Neural-network predictions for known or invented materials (not calculations):

According to ML-r2SCAN+rVV10, amorphous As–Te–Se (35 at.% As, 42 at.% Te and 23 at.% Se) (remark: a learned potential made the glass) has a modulus of elasticity of 18 GPa.
According to ML-r2SCAN meta-GGA, the (110) surface of NaKTe3 (Cmc21) has a surface energy per unit area of 0.2 J/m^2.